compound & functional & remark & gravimetric density [g cm⁻³] \\
\hline
amorphous Fe31Co29P26Ta14 & ML-r²SCAN & a learned potential made the glass & 9.26 \\
Ga0.16Si0.21Te0.63 glass & ML-r2SCAN+rVV10 & a learned potential made the glass & 4.68 \\
Si0.66Na0.22Sr0.08Y0.04O1.57 glass & ML-r2SCAN+rVV10 & a learned potential made the glass & 2.66 \\
Ge0.35Sb0.05Te0.35Se0.25 glass & ML-r2SCAN+rVV10 & a learned potential made the glass & 5.11 \\